Compound  Space group  Case  Method  Remark  Result
amorphous Ta-Si-Y-O (cation ratio Ta:Si:Y = 48:44:8)  -  -  an ML model of a learned potential  -  specific mass 4.8 g/cm^3
Ca5(BO3)3F  Pnma, No. 62  neutral vacant O site, O-rich  ML-r²SCAN  -  formation energy E_f 6.5 eV
Pt3Sn(111)/germanium dioxide (110) (rutile type) stack  -  -  ML-r2SCAN+rVV10  this method failed a lab check  work of separation 1.0 J m⁻²
BaSi3/hafnium silicate stack  -  -  ML-r²SCAN  a learned potential made the glass; this method failed a lab check  effective work function (EWF) 3.6 eV
aluminum(100)/KHoS2(10-14)  -  -  ML-r2SCAN+rVV10  this method failed a lab check  work of separation 0.6 J m⁻²
ruthenium dioxide/silicon(100), with segregated In  -  -  ML-r²SCAN  -  interface energy E_int -3.6 J m⁻²
amorphous Zr-Hf-La-Si-O (cation ratio Zr:Hf:La:Si = 37:31:24:8)  -  -  ML-r2SCAN+rVV10  a learned potential made the glass  gravimetric density 6.6 g/cm^3
SrCdS2  I41/amd, No. 141  -  ML-r²SCAN  -  electron band mass 0.27 m₀
VRuAs  F-43m, No. 216  La replacing As, in the growth that favours it most  ML-r2SCAN with HSE06 band edges  further charges may be stable  E_form (E_F at midgap) 4.4 eV
amorphous Ta-La-Zr-Ba-O (cation ratio Ta:La:Zr:Ba = 47:19:18:16)  -  -  ML-r2SCAN+rVV10  a learned potential made the glass  energy of formation -3.4 eV atom⁻¹
Nb3Br7Cl  P3m1, No. 156  (0001) slab  ML-r²SCAN  -  valence band maximum below the vacuum level 5.0 eV
Ca2AuSb  Cmcm, No. 63  -  ML-r2SCAN+rVV10  -  plasma frequency 1.5 eV
Mg3ICl5  Pna21, No. 33  -  ML-HSE06+D3  -  enthalpy of formation -1.9 eV atom⁻¹
Mg4Pt15Sb  P4/mmm, No. 123  paired Mg-on-Sb and Sb-on-Mg antisites, charge: 0  ML-r²SCAN  -  antisite pair formation energy (nearby sites) -0.2 eV
Bi2MgSe4  Imma  -  ML-r²SCAN  -  elastic shear modulus 21 GPa
hafnium(10-10) contact to silver indium selenide (110)  -  -  ML-r2SCAN+rVV10 with HSE06 band edges  this method failed a lab check  n-type Schottky barrier height -0.3 eV
magnesium-tungsten-silicon glass (50 at.% Mg, 15 at.% W and 35 at.% Si)  -  -  ML-r²SCAN  a learned potential made the glass  gravimetric density 4.2 g/cm^3
SrSi(PO4)2  P21, No. 4  at 300 K  ML-r²SCAN  -  lattice contribution to thermal conductivity in the isotopically pure limit 3.2 W m⁻¹ K⁻¹
scandium monoselenide (100)/cubic copper(I) iodide (100)  -  -  ML-r2SCAN+rVV10  this method failed a lab check  work of separation 0.6 J m⁻²
rhenium(0001)/TiO2-terminated cubic perovskite-type barium titanate (001) stack  -  -  ML-r2SCAN+rVV10 with HSE06 band edges  -  n-type Schottky barrier height 0.1 eV
crystalline Ti3HfC4/zirconia stack  -  -  ML-r²SCAN  a learned potential made the glass; this method failed a lab check  effective work function (EWF) 4.7 eV
Cr(110) on TaB(101) (CrB structure)  -  -  ML-r2SCAN+rVV10  this method failed a lab check  work of separation 4.3 J m⁻²
PtGe7Te16  I-4, No. 82  (100) slab  ML-r²SCAN  -  WF 4.9 eV
Bi2MoO6  Aea2, No. 41  C replacing O  an ML model of the study of a defect (r2SCAN, against HSE06's band edges)  further charges may be stable  defect formation energy E_f (E_F at midgap, most favorable chemical potentials) 2.7 eV